Cu<sub>2</sub>AlPt<sub>3</sub> intermetallic (P-4m2) was studied in ML-DFT (r2SCAN), where its intensity reflection coefficient at 550 nm equals 57.7 %.
Ti<sub>8</sub>NbAl<sub>4</sub>Zn<sub>3</sub> intermetallic (Imm2) was studied in ML-DFT (r2SCAN), where its intensity reflection coefficient at 550 nm equals 54.9 %.
Within ML-DFT (r2SCAN), Co2ThInSi (P4/mmm) is found to have an intensity reflection coefficient at 550 nm of 49.0 %.
Within ML-r2SCAN+rVV10, lanthanum zinc phosphide (La<sub>2</sub>Zn<sub>3</sub>P<sub>4</sub>) (Pmc2<sub>1</sub>) is found to have an intensity reflection coefficient at 550 nm of 40.8 %.
Ni<sub>7</sub>Ga<sub>2</sub>Sn intermetallic (I4/mmm) was studied in ML-DFT (r2SCAN), where its intensity reflection coefficient at 550 nm equals 60.6 %.
Within ML-DFT (r2SCAN), Ca1 Cu2 Ni6 Sc6 Y2 (R-3) is found to have an intensity reflection coefficient at 550 nm of 52.2 %.
molybdenum tantalum nitride (Mo<sub>2</sub>TaN) (Cmcm) was studied in ML-DFT (r2SCAN), where its intensity reflection coefficient at 550 nm equals 55.6 %.
Sc5Mn2Ga4Ni (I-4m2) was studied in ML-DFT (r2SCAN), where its intensity reflection coefficient at 550 nm equals 50.8 %.
HfPd<sub>4</sub>Al<sub>3</sub> intermetallic (R-3m) was studied in ML-DFT (r2SCAN), where its intensity reflection coefficient at 550 nm equals 48.6 %.
Ni4 S6 Te1 (P2<sub>1</sub>/c) was studied in ML-DFT (r2SCAN), where its intensity reflection coefficient at 550 nm equals 47.9 %.
As3 Bi8 O1 Se4 (R-3m) was studied in ML-r2SCAN+rVV10, where its intensity reflection coefficient at 550 nm equals 62.2 %.
Al12 Sb1 Se3 (P4/mmm) was studied in ML-r2SCAN+rVV10, where its intensity reflection coefficient at 550 nm equals 74.2 %.
ZrPtGa<sub>5</sub> intermetallic (P4/mmm) was studied in ML-DFT (r2SCAN), where its intensity reflection coefficient at 550 nm equals 55.9 %.
Within ML-DFT (r2SCAN), Ba<sub>5</sub>In<sub>2</sub>Y<sub>3</sub>Ga intermetallic (P-6m2) is found to have an intensity reflection coefficient at 550 nm of 50.4 %.
Within ML-DFT (r2SCAN), La<sub>2</sub>V<sub>3</sub>Mo<sub>10</sub> intermetallic (P3m1) is found to have an intensity reflection coefficient at 550 nm of 62.2 %.
La<sub>3</sub>MgNi<sub>2</sub> intermetallic (P-3m1) was studied in ML-DFT (r2SCAN), where its intensity reflection coefficient at 550 nm equals 55.3 %.
Within ML-DFT (r2SCAN), OsTaIr6 (P4/mmm) is found to have an intensity reflection coefficient at 550 nm of 62.1 %.
yttrium nickel gold silicide (YNiAuSi<sub>2</sub>) (I-4m2) was studied in ML-DFT (r2SCAN), where its intensity reflection coefficient at 550 nm equals 43.4 %.
Within ML-DFT (r2SCAN), In1 P2 Ru2 Zn1 (P-1) is found to have an intensity reflection coefficient at 550 nm of 47.0 %.
Within ML-DFT (r2SCAN), yttrium zirconium nitride (Y<sub>5</sub>ZrN<sub>6</sub>) (Im-3m) is found to have an intensity reflection coefficient at 550 nm of 17.1 %.
Ca2InGa6Sn (P-4m2) was studied in ML-DFT (r2SCAN), where its intensity reflection coefficient at 550 nm equals 61.6 %.
Within ML-DFT (r2SCAN), mercury copper oxide (HgCu<sub>4</sub>O<sub>3</sub>) (P4/mmm) is found to have an intensity reflection coefficient at 550 nm of 26.3 %.
Within ML-r2SCAN+rVV10, Ge6 S2 Se3 Te1 (C2/m) is found to have an intensity reflection coefficient at 550 nm of 62.9 %.
Within ML-DFT (r2SCAN), NbWRhPt intermetallic (Pmmm) is found to have an intensity reflection coefficient at 550 nm of 63.1 %.